# Neural-network predictions for possibly hypothetical materials (not first-principles results)

Calculations on Ba2MnTe3 in No. 62 with ML-DD-r2SCANH yield a predicted E_gap of 2.4 eV.
With ML-HSE06, we obtain for C13H11Cl2N2Sb in No. 11 a predicted E_gap of 2.9 eV.
With ML-HSE06, we obtain for Hf9Sn6Se12S10 in C2/m a predicted E_gap of 0.0 eV.
With ML-HSE06, we obtain for AgNpCl6 in No. 148 a predicted E_gap of 1.5 eV.
Calculations on Na4MgSe3 in Amm2 with ML-HSEsol yield a predicted E_gap of 2.9 eV.
Calculations on Cs3K(SeO3)2 in P-3m1 with ML-HSE06 yield a predicted E_gap of 5.5 eV.
Calculations on Mg2PtO4 in No. 122 with ML-HSE06 yield a predicted E_gap of 3.5 eV.
With ML-HSE06, we obtain for GeGaTe in No. 61 a predicted E_gap of 1.1 eV.
Calculations on Sc5PS4 in No. 71 with ML-HSE06 yield a predicted E_gap of 0.0 eV.
With ML-HSE06, we obtain for Au2Rh2O7 in No. 227 a predicted E_gap of 0.0 eV.
Calculations on C2H6Ga2N12 in No. 15 with ML-HSE06 yield a predicted E_gap of 4.9 eV.
Calculations on C24H44N2O4 in No. 2 with ML-HSE06 yield a predicted E_gap of 4.9 eV.